Predictions of a model fitted to DFT for materials that may not exist.

## Im-3m Fe(100) on Fd-3m LiGa(111)
ML-r2SCAN+rVV10 results
remark: this method failed a lab check
work of separation: 2.2 J/m²

## cubic Pd (palladium) (Fm-3m, no. 225), single copper impurity atom
ML-r²SCAN results
heat of solution from its element: -0.2 eV

## monoclinic CuAc2O7 (P2_1, no. 4)
ML-r2SCAN+U results
shear modulus: 34 GPa

## Al2O3 covered by crystalline BaWN2, with 7 O/nm² at the interface
ML-r²SCAN results
remark: a learned potential made the glass; this method failed a lab check
effective work function: 4.0 eV

## Ba2GaAl3S8 (Pm), Mg on Ba's site
ML-HSE results
remark: further charges may be stable
transition level above valence band (+1/0): 0.5 eV

## interface of CaHfO3 with BiY0.5Al0.5O3 grown on AgNbO3(001)
an ML model of a dielectric-dependent hybrid + spin-orbit coupling results
remark: this method failed a lab check
hole barrier from the first layer into the second: -0.9 eV

## orthorhombic BaHgTe2O7 (Ama2, no. 40), tellurium vacancy
ML-r2SCAN with HSE06 band edges results
remark: further charges may be stable
transition level above valence band (+1/0): 1.4 eV

## orthorhombic HfFe4Al2Si (Cmcm, no. 63)
ML-r2SCAN+rVV10 results
shear modulus: 78 GPa

## ML PdS2 contacted by Sn(101)
ML-r2SCAN+rVV10 with HSE06 band edges results
remark: this method failed a lab check
electron barrier: 0.5 eV

## tetragonal K2SrBe4As4 (P4/mmm, no. 123)
ML-r2SCAN+rVV10 results
bulk modulus: 46 GPa

## a-Si0.61Mg0.31Ti0.08Ox
ML-r²SCAN results
remark: a learned potential made the glass
formation energy: -2.9 eV/atom

## GaN covered by Lu0.7Si0.3O1.2N0.3
ML-r2SCAN with hybrid band edges results
remark: a learned potential made the glass; this method failed a lab check
electron barrier: 1.8 eV

## monoclinic Sn2WO5 (P2_1/c, no. 14)
ML-r²SCAN results
electronic permittivity: 5.0

## BiVO4 (I41/amd), (112) surface
ML-r²SCAN results
ionization potential: 7.5 eV

## a-B0.37Ca0.35Al0.23P0.05Ox
ML-r2SCAN with HSE06's shift results
remark: a learned potential made the glass; this method failed a lab check
estimated Tauc gap: 6.5 eV

## amorphous B73P16N11 oxide
ML-r2SCAN with HSE06's shift results
remark: a learned potential made the glass; this method failed a lab check
estimated Tauc gap: 6.3 eV

## TaCr2/InP(110) stack
ML-r²SCAN results
interface energy: 0.7 J/m²

## TiNi2Ga/6H-SiC(000-1) stack
ML-r²SCAN results
interface energy: 1.7 J/m²

## 3C-SiC covered by Sc0.6Al0.4O1.5
ML-r2SCAN with hybrid band edges results
remark: a learned potential made the glass; this method failed a lab check
electron barrier: 2.7 eV

## rhombohedral Zr2Co3Ru (R3, no. 146)
ML-r²SCAN results
plasma frequency: 2.4 eV

## amorphous silicon aluminum barium boron oxynitride (Si0.44Al0.21Ba0.18B0.17O0.684N0.631)
ML-r2SCAN+rVV10 results
remark: a learned potential made the glass
formation energy: -2.1 eV/atom

## monoclinic Rb2LiVI6 (C2/m, no. 12)
ML-r2SCAN+U+rVV10 results
mean electron effective mass: 6 electron masses

## tetragonal Sr4H2BrCl4F (P-4m2, no. 115)
ML-r²SCAN results
formation energy: -2.5 eV per atom

## monolayer SnS on PdTe2
ML-r2SCAN+rVV10 results
unrelaxed work of separation: 0.4 J/m²

## RbPr2Pa6As9 (Cmmm), (131) surface
ML-r²SCAN results
work function: 3.3 eV

## a-Ge–P (7 at.% Ge and 93 at.% P)
ML-r²SCAN results
remark: a learned potential made the glass
static dielectric constant: 10

## orthorhombic Ga4Cu3Pd15Pt2 (Immm, no. 71)
ML-r²SCAN results
estimated band gap: 0.0 eV

## monoclinic Al2VS4 (C2/m, no. 12), temperature: 300
ML-r²SCAN results
mean lattice thermal conductivity with one isotope of each element at 300 K by the Boltzmann equation in r2SCAN: 9 W/(m K)

## CaAu2 (Imma)
ML-r²SCAN results
resistivity at 300 K: 12 μΩ cm

## monoclinic NiBe15O16 (Cm, no. 8), (001) slab
ML-r²SCAN results
surface energy: 1.3 J/m²

## tetragonal Ta2BeZnCu2Te8 (P4_2/mcm, no. 132)
ML-r²SCAN results
formation energy: -0.3 eV per atom

## HfRhGa (Pnma), (001) surface
ML-r²SCAN results
work function: 4.0 eV